According to ML-r2SCAN, SrZnOS (strontium zinc oxysulfide) in Cmc2<sub>1</sub>, no. 36 has an average electron effective mass of 0.30 mₑ. According to ML-r2SCAN with HSE06 band edges, a Mg<sub>2</sub>Er/3C-SiC(110) Schottky contact (remark: this method failed a lab check; 4f levels left out) has an n-type Schottky barrier height of 0.62 eV. According to ML-r2SCAN with HSE06 band edges, an oxygen monovacancy in Cu<sub>2</sub>HfO<sub>5</sub> in P2<sub>1</sub>/m, no. 11 (remark: further charges may be stable) has a (+/0) level relative to the valence band maximum of 1.20 eV. According to ML-r2SCAN+rVV10, silicon aluminum oxynitride glass (Si<sub>0.91</sub>Al<sub>0.09</sub>O<sub>0.937</sub>N<sub>0.679</sub>) (remark: a learned potential made the glass) has a formation energy of -2.07 eV atom⁻¹.